Task: estimate the ML-HSE06 result for Al3Rh5O12 in Cm, monoclinic.
Answer: estimated bandgap energy 2.90 eV

Q: What does ML-r²SCAN give for non-crystalline 60.5In2O3–14.9Ga2O3–24.6WO3 (mol%) (remark: a learned potential made the glass)?
A: The static k value is 16.1.